W2MoSe6 [P-6m2], tungsten-site chromium, defect formation energy minimized over growth conditions by ML-r2SCAN+rVV10 with HSE06 band edges (remark: further charges may be stable) => E_f(q = -1, EF = E_VBM) 1.73 eV
RuGe [P213], germanium-site aluminum, defect formation energy minimized over growth conditions by ML-r2SCAN with HSE06 band edges (remark: further charges may be stable) => E_f(q = -1, EF = E_VBM) 0.54 eV
Ag2SnTeSe2 [Cmc21], Sb on Sn's site, in the growth that favours it most by ML-r2SCAN+rVV10 with HSE06 band edges (remark: further charges may be stable) => E_f(q = -1, EF = E_VBM) 1.09 eV
NaTlS3 [Cm], F on S's site, in the growth that favours it most by ML-r2SCAN+rVV10 with HSE06 band edges (remark: further charges may be stable) => E_f(q = -1, EF = E_VBM) 1.86 eV